The numbers that follow are not calculations or measurements: all are machine-learned estimates of what the specified method would give. Some random noise has been added.

The entry for the Cu(111)-on-rhombohedral trifluoride-type AlF3(01-12) interface carrying S impurities at 4.2e14 cm⁻² (remark: not checked against measurements) records the ML-estimated r2SCAN relaxed separation work (lower of the values for leaving the impurity on the film or on the substrate) as 0.4 J/m².
Q: What is the ML-estimated r2SCAN+rVV10 impurity-modified work of separation for ZrO2(-111) (baddeleyite structure) coated with Cu(001), with a sheet density of 3.4e14 P atoms per cm² at the boundary (remark: this method failed a lab check: a work of adhesion's change between two substrates)? A: about 0.7 J/m2.
The relaxed adhesion energy (work per area to split the interface, minimized over which surface keeps the impurity) for a layer of In(101) on a substrate of TaN(10-10) (tungsten carbide structure) with H at a dose of 1.1e15 cm^-2 sandwiched between them (remark: not checked against measurements), according to ML-estimated r2SCAN, is 0.1 J/m².
The ML-estimated r2SCAN+rVV10 functional places the relaxed work of separation (impurity left on the energetically preferred surface) for the interface between Rh(111) and α-cristobalite-type SiO2(111) containing 8.6 atoms/nm² of H (remark: this method failed a lab check: a work of adhesion's change between two substrates) at 0.63 J/m2.
Estimated relaxed interfacial work of separation for the TiAl(101)/baddeleyite-type HfO2(-111) stack with N at a coverage of 0.90 ML between the layers (remark: not checked against measurements) (ML-estimated r2SCAN): 1.4 J/m².
Going by ML-estimated r2SCAN, the relaxed work of adhesion for the Ru(0001)/BaSO4(100) (baryte structure) interface with 11.0 atoms of N per square nanometre (remark: not checked against measurements) should be about 0.0 J/m2.
With exchange and correlation described by ML-estimated r2SCAN, the relaxed adhesion energy (work per area to split the interface, minimized over which surface keeps the impurity) for Cd(0001) deposited over a sheet density of 1.4e15 B atoms per cm² on RhSi(001) (FeSi structure) (remark: not checked against measurements) is about 0.3 J/m².
For ζ-Fe2N-type V2C(111) coated with Nb(110), with 1.2e15 atoms/cm² of Al at the boundary (remark: this method has passed no lab check, and failed one on pairs that react), ML-estimated r2SCAN+rVV10 gives the relaxed adhesion energy (work per area to split the interface, minimized over which surface keeps the impurity) as 3.8 J/m².
ML-estimated r2SCAN | CuZn(110) deposited over 12.2 atoms of Mn per square nanometre on GaN(10-10) (wurtzite structure) (remark: not checked against measurements) | relaxed separation work (lower of the values for leaving the impurity on the film or on the substrate) | 2.41 J/m2
ML-estimated r2SCAN relaxed separation energy per unit area for an overlayer of Mo(110) on zircon-type ScPO4(100) with O at 1/4 monolayer coverage at the buried interface (remark: not checked against measurements): 0.8 J/m².
Question: For Ru(0001) in contact with MgO(110) (rock salt structure) across an interface containing 10.4 B atoms per square nanometre (remark: this method failed a lab check: a work of adhesion's change between two substrates), what is the work of separation (relaxed, with the impurity staying on whichever surface gives the lower energy) in ML-estimated r2SCAN+rVV10? Answer: 3.5 J/m2.
The entry for a layer of Al(001) on a substrate of Mo2C(110) (ζ-Fe2N structure) with 8.4e14 atoms/cm² of Al sandwiched between them (remark: not checked against measurements) records the ML-estimated r2SCAN interfacial work of separation as about 1.86 J/m2.
